Neural-network predictions for known or invented materials.

ML-r2SCAN+rVV10 gives the monolayer α-In₂Se₃ (octahedral In down)/RhTe₂ interface a work per unit area to rigidly separate the interface of 0.33 J m-2.

ML-r2SCAN+rVV10 predicts that the monolayer GaTe/Mg(0001) interface has a work per unit area to rigidly separate the interface of 0.23 J m-2.

ML-r2SCAN+rVV10 predicts that monolayer InSe on Ag(100) has a work per unit area to rigidly separate the interface of 0.60 J m-2.

ML-r2SCAN+rVV10 gives the monolayer BiOI/Sb(0001) interface a work per unit area to rigidly separate the interface of 0.23 J m-2.

ML-r2SCAN+rVV10 predicts that monolayer MoS2 on RhTe2 has a work per unit area to rigidly separate the interface of 0.31 J m-2.

ML-r2SCAN+rVV10 gives the monolayer GeS/In(101) interface a work per unit area to rigidly separate the interface of 0.49 J m-2.

ML-r2SCAN+rVV10 gives the monolayer Bi₂Te₃/Ru(11-20) interface a work per unit area to rigidly separate the interface of 4.07 J m-2.

ML-r2SCAN+rVV10 predicts that the monolayer GaS/Hf(0001) interface has a work per unit area to rigidly separate the interface of 5.47 J m-2.

ML-r2SCAN+rVV10 gives the monolayer WSSe (S side down)/Ru(11-20) interface a work per unit area to rigidly separate the interface of 1.80 J m-2.

ML-r2SCAN+rVV10 gives the monolayer TiS₃/Ta(110) interface a work per unit area to rigidly separate the interface of 6.40 J m-2.

ML-r2SCAN+rVV10 gives the monolayer h-BN/Ag(110) interface a work per unit area to rigidly separate the interface of 0.39 J m-2.

ML-r2SCAN+rVV10 predicts that the monolayer GaSe/Td-MoTe₂ interface has a work per unit area to rigidly separate the interface of 0.23 J m-2.

ML-r2SCAN+rVV10 gives the monolayer SnS₂/Os(0001) interface a work per unit area to rigidly separate the interface of 5.95 J m-2.

ML-r2SCAN+rVV10 predicts that the monolayer GaS/Al(100) interface has a work per unit area to rigidly separate the interface of 0.27 J m-2.

ML-r2SCAN+rVV10 predicts that the monolayer BiOI/Nb₂CS₂ interface has a work per unit area to rigidly separate the interface of 0.26 J m-2.

ML-r2SCAN+rVV10 gives monolayer PdS2 on HfN(100) a work per unit area to rigidly separate the interface of 3.61 J m-2.